{"compound": "VTe2 contact to ML PtS2", "method": "ML-r²SCAN+rVV10", "rigid work of separation [J/m^2]": 0.29}
{"compound": "Zn(10-10) contact to ML antimonene", "method": "ML-r²SCAN+rVV10", "rigid work of separation [J/m^2]": 0.43}
{"compound": "TiS2 contact to ML WS2", "method": "ML-r²SCAN+rVV10", "rigid work of separation [J/m^2]": 0.28}
{"compound": "Cu3Au(111) contact to ML arsenene", "method": "ML-r²SCAN+rVV10", "rigid work of separation [J/m^2]": 1.07}
{"compound": "graphite contact to ML WSi2N4", "method": "ML-r²SCAN+rVV10", "rigid work of separation [J/m^2]": 0.35}
{"compound": "monolayer PdSe2 on Pt(110)", "method": "ML-r²SCAN+rVV10", "rigid work of separation [J/m^2]": 2.01}
{"compound": "Rh(100) contact to ML GaTe", "method": "ML-r²SCAN+rVV10", "rigid work of separation [J/m^2]": 1.64}
{"compound": "Nb(110) contact to ML WS2", "method": "ML-r²SCAN+rVV10", "rigid work of separation [J/m^2]": 1.78}
{"compound": "Ta(111) contact to ML HfS2", "method": "ML-r²SCAN+rVV10", "rigid work of separation [J/m^2]": 2.43}
{"compound": "Nb(110) contact to ML PdSe2", "method": "ML-r²SCAN+rVV10", "rigid work of separation [J/m^2]": 5.27}
{"compound": "ZrC(100) contact to ML PdS2", "method": "ML-r²SCAN+rVV10", "rigid work of separation [J/m^2]": 0.81}
{"compound": "PtTe contact to ML α-In2Se3 (octahedral In down)", "method": "ML-r²SCAN+rVV10", "rigid work of separation [J/m^2]": 0.36}